Estimated by a model fitted to DFT

{"compound": "diamond cubic Si", "system": "nearest-neighbor pair of a Cu interstitial and a Te_Si substitution", "method": "estimated HSE06", "pair binding energy (Te_Si(+1) + Cu_i(+1) → Te_Si–Cu_i(+2)) [eV]": -0.11}
{"compound": "In0.5Ga0.5As, with In and Ga in alternate (001) planes (the real alloy is mostly random)", "system": "C_As-Cl_i complex", "method": "ML-estimated HSE06", "fixed-charge binding energy (q = 0) [eV]": 1.01}
{"compound": "β-Ga2O3", "system": "single In atom replacing Ga paired with interstitial Li at nearest-neighbour distance", "method": "estimated HSE06", "binding energy (Fermi level at the host's own trapped hole's level) [eV]": 0.03}
{"compound": "wurtzite ZnO", "space_group": "P63mc", "system": "nearest-neighbour configuration of the Se_O substitutional defect and a single C atom replacing Zn", "method": "ML-predicted HSE06", "energy lowering upon pairing, C_Zn(0) + Se_O(0) → C_Zn–Se_O(0) [eV]": 1.24}
{"compound": "rutile SnO2", "system": "Ag on Sn's site next to As on O's site", "method": "ML-HSE06", "remark": "shallow levels aren't counted", "thermodynamic charge transition level (+1/0) from the valence band [eV]": 1.93}
{"compound": "ceria (CeO2)", "system": "nearest-neighbour pair of an extra Cl atom between lattice sites and a vacancy left by a missing O atom", "method": "estimated HSE06", "remark": "shallow levels aren't counted", "transition level for +2/+1 relative to the VBM [eV]": 2.18}
{"compound": "wurtzite AlN", "system": "Be interstitial paired with a Na atom at an interstitial site", "method": "ML-predicted HSE06", "remark": "shallow levels aren't counted", "transition level above valence band (+1/-1) [eV]": 5.37}
{"compound": "InGaZnO4", "space_group": "P2/m", "system": "Na on Ga's site next to a vacancy of Zn, an ordered alloy", "method": "ML-HSE06", "binding energy, neutral complex from neutral partners [eV]": 2.27}
{"compound": "monoclinic HfO2", "space_group": "P21/c", "system": "Sn on Hf's site next to interstitial Be", "method": "surrogate HSE06", "remark": "shallow levels aren't counted", "transition level for +2/0 relative to the VBM [eV]": 3.81}
{"compound": "α-quartz SiO2", "system": "Ca substituting for Si directly beside one Lu atom in place of a host Si atom", "method": "estimated HSE06", "remark": "shallow levels aren't counted", "+1/0 ionization level above the VBM [eV]": 1.03}
{"compound": "SnO", "space_group": "P4/nmm", "system": "La migration by the interstitial mechanism, tetragonal, charge +3", "method": "ML-predicted HSE06", "migration barrier [eV]": 1.25}
{"compound": "4H-SiC", "system": "C_i defect with interstitial Cr as its nearest neighbour", "method": "estimated HSE06", "binding energy (positive if they attract) (between neutral defects) [eV]": 3.14}